Predictions of a model fitted to DFT for real and hypothetical materials.

CaTiAl4O8 in Pnma, (001) surface / ML-r2SCAN / ionization potential 3.19 eV
ScRbF4 in P21/c, monoclinic / ML-r2SCAN / electronic permittivity by r2SCAN 2.12
rhombohedral RbLuO2 (10-11) on top of cubic BaSnO3 (110) / ML-r2SCAN+rVV10 with HSE06 band edges / valence offset (film less substrate) 0.87 eV
(010) Th2Li4Na3Ba3P7 surface in P1, triclinic, from the bulk band edges / ML-HSE06 / ionization potential 3.34 eV
P63/mmc Dy(10-11) on P-31m CaSb2O6(10-12), fit 2 / ML-r2SCAN+rVV10 with HSE06 band edges (remark: this method failed a lab check; 4f levels left out) / electron barrier 0.13 eV
Li6Mn3TlSn3Br21 in P-1 / ML-HSE06 / estimated band gap 2.96 eV
NbYbSr2O6 in Fm-3m, cubic / ML-HSE06 / electronic permittivity 3.88
CuCoGe in P4/nmm, tetragonal / ML-HSE06 / estimated band gap 0.00 eV
Co2AlSi2 in P-4c2, (112) surface / ML-r2SCAN / work function 4.81 eV
1L WSSe (S side down) on a TaN (110) electrode / ML-r2SCAN+rVV10 with HSE06 band edges (remark: this method failed a lab check) / electron barrier 0.46 eV
β-AlGaO3/β-Al0.75In0.5Ga0.75O3 on β-AlGaO3(001) / an ML model of a dielectric-dependent hybrid + spin-orbit coupling (remark: this method failed a lab check) / electron barrier from the first layer into the second -1.05 eV
Fm-3m Ni(110) on I-4 ZnGa2Te4(100) / ML-r2SCAN+rVV10 (remark: this method failed a lab check) / work of separation 1.99 J/m²
a-La–Si–Ta–O–N (16.1 at.% La, 16.1 at.% Si, 5.3 at.% Ta, 48.1 at.% O and 14.4 at.% N) / an ML model of a learned potential / density 5.32 g/cm³
LiY3O6 in C2/m / ML-r2SCAN / bulk modulus 123 GPa
Co3Sn2PdSe12 in Fmm2 / ML-r2SCAN+rVV10 / estimated band gap 0.00 eV
Al3Sr on Al2O3 / ML-r2SCAN (remark: a learned potential made the glass; this method failed a lab check) / effective work function 3.36 eV
IrRhGaMg in P4mm, tetragonal / ML-r2SCAN / shear modulus 96 GPa
Ta3Ge2W3 in P4/mmm, tetragonal, Ta–Ge exchange defect, charge: 0 / ML-r2SCAN / energy to exchange two nearby atoms 0.51 eV
Ga2CuAsTe2 in C2, monoclinic, Mg atom occupying a Cu lattice site / ML-r2SCAN with HSE06 band edges (remark: further charges may be stable) / transition level above valence band (+1/0) 1.04 eV
Ag(001) on Ga2O3(100) (β-gallia structure) / ML-r2SCAN+rVV10 with HSE06 band edges / electron barrier 0.35 eV
Ti3SrBa2O9 in Cmm2, orthorhombic / ML-r2SCAN / electronic permittivity by r2SCAN 5.53
GaPt3 in P-6m2, hexagonal / ML-r2SCAN / bulk modulus 226 GPa
Be2MgO3 in Imm2, orthorhombic, temperature: 300 / ML-r2SCAN / mean lattice thermal conductivity with one isotope of each element at 300 K by the Boltzmann equation in r2SCAN 52 W/(m K)
PdSn3 in P4/nmm / ML-r2SCAN / energy of formation -0.17 eV per atom